A fitted model's guesses for possibly hypothetical materials

Y9Co4Si2Ni18Ge11 (Immm, orthorhombic) / ML-r²SCAN / λ × ρ0: 28.4 ×10⁻¹⁶ Ω m²
NbTi3As2P2 (P-42m, tetragonal) / ML-r²SCAN / λ × ρ0: 17.9 ×10⁻¹⁶ Ω m²
La3IrCu2 (Pmc2_1, orthorhombic) / ML-r²SCAN / λ × ρ0: 27.3 ×10⁻¹⁶ Ω m²
Cr6Mg23As (Fm-3m, cubic) / ML-r²SCAN / λ × ρ0: 30.8 ×10⁻¹⁶ Ω m²
Ti3AgC (Cmcm, orthorhombic) / ML-r²SCAN / λ × ρ0: 17.8 ×10⁻¹⁶ Ω m²
Ga2CuIn3 (Cm, monoclinic) / ML-r²SCAN / λ × ρ0: 10.7 ×10⁻¹⁶ Ω m²
YZrIn6 (P4/mmm, tetragonal) / ML-r²SCAN / λ × ρ0: 15.6 ×10⁻¹⁶ Ω m²
MoRh4Pt3 (I4/mmm, tetragonal) / ML-r²SCAN / λ × ρ0: 9.1 ×10⁻¹⁶ Ω m²
Ce2Co3Si (R-3m, rhombohedral) / ML-r²SCAN / λ × ρ0: 15.3 ×10⁻¹⁶ Ω m²
YHf2AlC (Cmcm, orthorhombic) / ML-r²SCAN / λ × ρ0: 16.2 ×10⁻¹⁶ Ω m²
Y3Pd2As4 (C2/m, monoclinic) / ML-r²SCAN / λ × ρ0: 31.2 ×10⁻¹⁶ Ω m²
Sr2Ag3Zn2 (Cmcm, orthorhombic) / ML-r²SCAN / λ × ρ0: 19.2 ×10⁻¹⁶ Ω m²